Estimates for ideal, clean interfaces

formula  theory  interfacial work of separation [J/m²]
cubic CaS (100)/orthorhombic InS (100) junction  estimated r2SCAN+rVV10  0.5